* (110)-oriented BaMgCdTe3 surface (Fmm2, no. 42): ML-r2SCAN+rVV10 E_vac − E_VBM 5.30 eV
* RuS2(100) (Pa-3) covered by Ge2Sb2Te5(0001) (P-3m1): ML-r2SCAN+rVV10 with HSE06 band edges valence band offset of Ge2Sb2Te5 with respect to RuS2 1.09 eV
* ordered Hg0.25Cd0.75Se (I-42m, no. 121), cobalt at an interstitial site (Co_i), in the growth limit that most favours this defect: ML-r2SCAN+rVV10 with HSE06 band edges (remark: further charges may be stable) energy of defect formation with the Fermi level at the gap centre 1.02 eV
* Cs2RbNbO4 (R-3, no. 148): ML-PBE0 (remark: without LO-TO splitting) top zone-centre optical mode 831 cm⁻¹
* CrBrF6 (P21): ML-r2SCAN+rVV10 estimated band gap 2.28 eV
* Ni20AlAg14 (Fm-3m, no. 225), neutral silver monovacancy (VAg), Ag-rich: ML-r2SCAN E_f 0.67 eV
* TmFe2F9 (P-1): ML-HSE06 electronic dielectric constant 2.24
* CuGaOSe (P2_1/c, no. 14): ML-r2SCAN bulk modulus 43.0 GPa
* BiNi5In7 (Imm2, no. 44): ML-r2SCAN E_f -0.10 eV atom⁻¹
* Fr3Ba7N (P4/mbm, no. 127): ML-PBEsol E_f -0.10 eV atom⁻¹
* MgSr (R-3m, no. 166): ML-PBEsol with spin–orbit coupling room-temperature resistivity 22.5 μΩ-cm
* CaSn0.5Ti0.5O3/KNbO3 on K0.5Ag0.5Ta0.5Nb0.5O3(001): an ML model of a dielectric-dependent hybrid with spin–orbit coupling (remark: this method failed a lab check) valence band offset of CaSn0.5Ti0.5O3 with respect to KNbO3 -0.44 eV
* GeEu4C3N6 (Im-3m, no. 229), Eu and Ge on each other's sites, charge: 0: ML-r2SCAN site-exchange energy for two neighboring atoms 2.85 eV
* ScSi on α-Ga2O3(0001): ML-r2SCAN interfacial energy -5.18 J/m²
* Cl impurity in Ag at T = 700 K: ML-r2SCAN free energy of grain boundary segregation -0.48 eV
* ZnIn4As4S (C2/c, no. 15): ML-r2SCAN+rVV10 effective mass of a hole (m*_h) 0.43 m0
* largely disordered HfPb–a-HfO2 interface: ML-r2SCAN (remark: a learned potential made the glass) work of separation with slabs frozen at the interface geometry 2.13 J/m²
* Sn2TeO6 (P4_2/mnm, no. 136): ML-HSE06 estimated band gap 1.50 eV
* amorphous In17Sb11Te72: ML-r2SCAN+rVV10 (remark: a learned potential made the glass) mass density 5.81 g/cc
* P-62m TaN(11-20) on Pm-3m Mg3NF3(100): ML-r2SCAN+rVV10 with HSE06 band edges (remark: this method failed a lab check) Φ_Bn 3.44 eV
* ZrSiS(001) (P4/nmm) deposited on GaP(100) (F-43m): ML-r2SCAN+rVV10 with HSE06 band edges (remark: this method failed a lab check) Φ_Bn 2.09 eV
* NaPb2AcSe4 (I4/mmm, no. 139), temperature: 300: ML-r2SCAN+rVV10 lattice contribution to the thermal conductivity at room temperature (directional average, single isotope per element, r2SCAN + BTE) 1.52 W/m·K
* Zr2RuZn (P4/mmm, no. 123): ML-r2SCAN+rVV10 bulk modulus 149 GPa
* Pd2B in contact with Si(111): ML-r2SCAN interfacial energy -0.06 J/m²
* ordered ZnTe0.75Se0.25 (Pmm2, no. 25): ML-r2SCAN and r2SCAN+rVV10 electronic dielectric constant 7.51
* HgZnSe (Hg fraction 0.0625)–GaAsP (P fraction 0.0625) heterointerface, coherently strained to (110)-oriented In0.125Al0.25Ga0.625As: ML-HSE06 with spin–orbit coupling (remark: this method failed a lab check) valence band offset of Hg0.0625Zn0.9375Se with respect to GaAs0.9375P0.0625 -0.86 eV
* amorphous (TiO2)0.571(Bi2O3)0.286(Nb2O5)0.143: ML-r2SCAN+rVV10 (remark: a learned potential made the glass) ΔE_f -2.54 eV atom⁻¹
* I41/amd Mg2NF(101) on I-42d CuAlSe2(110): ML-r2SCAN+rVV10 with HSE06 band edges valence band offset of Mg2NF with respect to CuAlSe2 -0.74 eV
* Rb2Mg2PdCl8 (C2/m, no. 12): ML-r2SCAN and r2SCAN+rVV10 electronic dielectric constant 2.78
* (001)-oriented CsGaS3 surface (P2_1/c, no. 14), from the bulk band edges: ML-HSE06 E_vac − E_VBM 5.24 eV
* ML α-In2Se3 (tetrahedral In down) supported on Ir(111): ML-r2SCAN+rVV10 unrelaxed interfacial cleavage energy 0.91 J/m²
* AlGaN (Al fraction 0.1875)–Mg0.3125Cd0.25Zn0.4375O heterointerface, coherently strained to (10−10)-oriented GaN: ML-HSE06 with spin–orbit coupling (remark: this method failed a lab check) conduction band offset of Mg0.3125Cd0.25Zn0.4375O with respect to Al0.1875Ga0.8125N -0.71 eV